PdSn3Sc4O14 (R-3m, No. 166), neutral vacancy on the oxygen sublattice (V_O), O-rich by ML-r²SCAN -> defect formation enthalpy ΔH_f 2.50 eV
ZnGe2MoO8 (P2, No. 3) by ML-r²SCAN -> hole effective mass 2.90 m_0
ThSe2 (Fdd2), As on Th's site by ML-HSE (remark: further charges may be stable) -> transition level ε(0/+) measured from the VBM 0.51 eV
C18H14N8 (P-1, No. 2) by ML-r²SCAN+rVV10 -> average electron effective mass 5.5 m_0